Estimates for ideal, clean interfaces

Calculations on LaSe(100)/ZnSe(100) with surrogate r2SCAN+rVV10 (remark: this method failed a lab check: work of separation) yield a work of separation W_sep of 1 J m-2.

With surrogate r2SCAN+rVV10, we obtain for cubic TaN(100)/BaNbO3(100) a work of separation W_sep of 1.7 J m-2.

With surrogate r2SCAN+rVV10, we obtain for Ti(0001) on top of V-terminated V2AlC(0001) (remark: this method has passed no lab check, and failed one on pairs that react) a work of separation W_sep of 5 J m-2.

With surrogate r2SCAN+rVV10, we obtain for FeNi(001)/ZrGe(110) a work of separation W_sep of 3 J m-2.

Calculations on Tc(0001)/HfB2(0001) with surrogate r2SCAN+rVV10 yield a work of separation W_sep of 5.5 J m-2.

Calculations on PtGe(011)/CoPt(101) with surrogate r2SCAN+rVV10 yield a work of separation W_sep of 2.5 J m-2.

Calculations on CuS(0001)/BaAg5(0001) with surrogate r2SCAN+rVV10 yield a work of separation W_sep of 1.8 J m-2.

Calculations on Ta5B6(111)/MgPd(110) with surrogate r2SCAN+rVV10 yield a work of separation W_sep of 2.9 J m-2.

Calculations on R-3m PtCoO2(01-12) on I4/mmm Ba2ZrO4(001) with surrogate r2SCAN+rVV10 (remark: this method failed a lab check: work of separation) yield a work of separation W_sep of 0.8 J m-2.

Calculations on hexagonal La(0001)/LaSn3(111) with surrogate r2SCAN+rVV10 yield a work of separation W_sep of 1.9 J m-2.

Calculations on P63/mmc SrIn2P2(0001) on P42/nmc HfO2(101) with surrogate r2SCAN+rVV10 yield a work of separation W_sep of 1.1 J m-2.

With surrogate r2SCAN+rVV10, we obtain for Ba5Nb4O15(0001)/ScAl3N4(010) [wurtzite (11-20)] a work of separation W_sep of 1 J m-2.